Surrogate-model predictions

Crystal; Method; Remark; Result
WB (112) [I41/amd] deposited on Ca4P2O (001) [I4/mmm]; ML-estimated r²SCAN+rVV10; this method failed a lab check: work of separation; work of separation (WoS) 1.7 J/m2
P-43m Cu3TaTe4(110) on P31c Ge3N4(10-10); ML-estimated r²SCAN+rVV10; -; work of separation (WoS) 1.3 J/m2
PdGe (011) [Pnma] deposited on TaAs (001) [I41md]; ML-estimated r²SCAN+rVV10; -; work of separation (WoS) 3.3 J/m2
Fd-3m YPt2(110) on Pm-3m LaCd(110); ML-estimated r²SCAN+rVV10; -; work of separation (WoS) 2.9 J/m2
P4/mmm NbIr(110) on Fm-3m HgF2(100); ML-estimated r²SCAN+rVV10; this method failed a lab check: work of separation; work of separation (WoS) 4 J/m2
P63/mmc Cr2AlC(0001) on P6/mmm NbB2(11-20); ML-estimated r²SCAN+rVV10; -; work of separation (WoS) 4.9 J/m2
TmNiSb (110) [F-43m] deposited on LaYO3 (001) [Pnma]; ML-estimated r²SCAN+rVV10; -; work of separation (WoS) 2 J/m2
MnPt (001) [P4/mmm] deposited on MnTe (10-10) [P63/mmc]; ML-estimated r²SCAN+rVV10; this method failed a lab check: work of separation; work of separation (WoS) 1.5 J/m2
I41/amd YSi2(101) on Pnma Ir2Si(001); ML-estimated r²SCAN+rVV10; -; work of separation (WoS) 3.4 J/m2
C2/m Ni3Sn4(001) on Cmcm ScGe2(010); ML-estimated r²SCAN+rVV10; -; work of separation (WoS) 2.1 J/m2
Au(111) on Hf-ended SrHfO3(010) (orthorhombic perovskite structure); ML-estimated r²SCAN+rVV10; this method failed a lab check: a work of adhesion's change between two substrates; interfacial cleavage energy 1 J/m2
calcium hexaboride-structured LaB6 (111) with a Ti (0001) overlayer; ML-estimated r²SCAN+rVV10; this method has passed no lab check, and failed one on pairs that react; interfacial cleavage energy 3.5 J/m2
I-42d CaGeN2(110) on R-3m KPrO2(10-14); ML-estimated r²SCAN+rVV10; -; work of separation (WoS) 1.3 J/m2
Mo3Si (110) [Pm-3n] deposited on NaInSe2 (10-14) [R-3m]; ML-estimated r²SCAN+rVV10; this method failed a lab check: work of separation; work of separation (WoS) 2.2 J/m2
LaInO3 (110) [Pnma] deposited on ScAl3C3 (0001) [P63/mmc]; ML-estimated r²SCAN+rVV10; -; work of separation (WoS) 2.6 J/m2
Pb(001) on Sr-ended SrHfO3(010) (orthorhombic perovskite structure); ML-estimated r²SCAN+rVV10; this method failed a lab check: a work of adhesion's change between two substrates; interfacial cleavage energy 0.6 J/m2
NaBr (100) [Fm-3m] deposited on CdSnAs2 (100) [I-42d]; ML-estimated r²SCAN+rVV10; -; work of separation (WoS) 0.2 J/m2
Ta2N (10-10) [P-31m] deposited on Y2C (10-14) [R-3m]; ML-estimated r²SCAN+rVV10; -; work of separation (WoS) 2.5 J/m2
P63/mcm Y5Si3(10-10) on Pm-3m YZn(110); ML-estimated r²SCAN+rVV10; -; work of separation (WoS) 2.5 J/m2
RuS2 (100) [Pa-3] deposited on AgAuF4 (100) [I4/mcm]; ML-estimated r²SCAN+rVV10; -; work of separation (WoS) 0.9 J/m2
Bi (01-12) [R-3m] deposited on Rh (111) [Fm-3m]; ML-estimated r²SCAN+rVV10; -; work of separation (WoS) 2.6 J/m2
NbSe3 (10-1) [P21/m] deposited on TaAs (103) [I41md]; ML-estimated r²SCAN+rVV10; -; work of separation (WoS) 0.5 J/m2
Al (110) [Fm-3m] deposited on TiH2 (101) [I4/mmm]; ML-estimated r²SCAN+rVV10; -; work of separation (WoS) 1.6 J/m2
ThP (100) [Fm-3m] deposited on Pt3Ge (101) [I4/mcm]; ML-estimated r²SCAN+rVV10; -; work of separation (WoS) 2.8 J/m2
Mo3B2 (110) [P4/mbm] deposited on YF3 (010) [Pnma]; ML-estimated r²SCAN+rVV10; this method failed a lab check: work of separation; work of separation (WoS) 1 J/m2
F-43m BeSe(100) on P2/c ScNbO4(110); ML-estimated r²SCAN+rVV10; -; work of separation (WoS) 1.4 J/m2
HoTl (111) [Pm-3m] deposited on IrGe (011) [Pnma]; ML-estimated r²SCAN+rVV10; -; work of separation (WoS) 2.9 J/m2
Pt (111) [Fm-3m] deposited on LaPd3 (110) [Pm-3m]; ML-estimated r²SCAN+rVV10; -; work of separation (WoS) 3.4 J/m2
P4/mmm NbIr(110) on Pm-3m LaSn3(110); ML-estimated r²SCAN+rVV10; -; work of separation (WoS) 2.9 J/m2
Pnma Fe3C(010) on P-3m1 SrMg2As2(10-11); ML-estimated r²SCAN+rVV10; this method failed a lab check: work of separation; work of separation (WoS) 1.3 J/m2
PtSi (100) [Pnma] deposited on TaRu (101) [P4/mmm]; ML-estimated r²SCAN+rVV10; -; work of separation (WoS) 3.9 J/m2
Ba5Nb4O15 (0001) [P-3m1] deposited on YOF (0001) [R-3m]; ML-estimated r²SCAN+rVV10; -; work of separation (WoS) 0.4 J/m2